Formula & Theory & Remark & Predicted Eg (Tauc) [eV] \\
\hline
amorphous Sb57Si31Ta12 oxide & ML-r2SCAN with HSE06's shift & a learned potential made the glass; this method failed a lab check & 3.82 \\
a-Li0.71La0.2Ti0.09O0.83 & ML-r2SCAN with HSE06's shift & a learned potential made the glass; this method failed a lab check & 4.72 \\
amorphous silicon yttrium barium oxynitride (Si0.5Y0.26Ba0.24O0.473N0.771) & ML-r2SCAN with HSE06's shift & a learned potential made the glass; this method failed a lab check & 3.64 \\
a-Si0.53B0.18Zr0.18P0.11O1.96 & ML-r2SCAN with HSE06's shift & a learned potential made the glass; this method failed a lab check & 6.07 \\
amorphous Hf48Ni42Zr10 oxide & ML-r2SCAN with HSE06's shift & a learned potential made the glass; this method failed a lab check & 4.69 \\
amorphous Hf53Si21Ta13Zr13 oxide & ML-r2SCAN with HSE06's shift & a learned potential made the glass; this method failed a lab check & 5.17 \\
a-Se0.43Sn0.4Sb0.17 & ML-r2SCAN with HSE06's shift & a learned potential made the glass; this method failed a lab check & 0.60 \\
a-Sb0.58Te0.34S0.08 & ML-r2SCAN with HSE06's shift & a learned potential made the glass; this method failed a lab check & 0.42 \\
a-Si0.54W0.46O2.46 & ML-r2SCAN with HSE06's shift & a learned potential made the glass; this method failed a lab check & 4.34 \\
a-Si0.85Zn0.09Zr0.06Ox & ML-r2SCAN with HSE06's shift & a learned potential made the glass; this method failed a lab check & 6.05 \\
amorphous Si68La32 oxide & ML-r2SCAN with HSE06's shift & a learned potential made the glass; this method failed a lab check & 6.53 \\
amorphous Bi52W48 oxide & ML-r2SCAN with HSE06's shift & a learned potential made the glass; this method failed a lab check & 3.75 \\